NiIn6Zn2 [No. 139] by ML-r²SCAN -> room-temperature resistivity 10.5 μΩ·cm
ScLa6Se8 [No. 225] by ML-r²SCAN -> room-temperature resistivity 40.9 μΩ·cm
tantalum hemicarbide [No. 164] by ML-PBEsol+SOC -> room-temperature resistivity 15.8 μΩ·cm
Rb2Cu3MgF12 [R-3m] by ML-PBEsol -> room-temperature resistivity 64 μΩ·cm
Rh2Pd5Bi6Ba [No. 42] by ML-r²SCAN -> room-temperature resistivity 79 μΩ·cm
Ni3Al [No. 139] by ML-r²SCAN -> room-temperature resistivity 9.6 μΩ·cm
Zr3MoC3 [Cmcm] by ML-r²SCAN -> room-temperature resistivity 39.3 μΩ·cm
Zn2CdSb2 [No. 164] by ML-r²SCAN -> room-temperature resistivity 65 μΩ·cm
Rh2YbB2C [No. 139] by ML-PBEsol -> room-temperature resistivity 18.2 μΩ·cm
Au2ScY [No. 123] by ML-r²SCAN -> room-temperature resistivity 26.1 μΩ·cm
Ir2CaAs2 [No. 139] by ML-r²SCAN -> room-temperature resistivity 65 μΩ·cm
AgCuSr2 [No. 38] by ML-r²SCAN -> room-temperature resistivity 14.3 μΩ·cm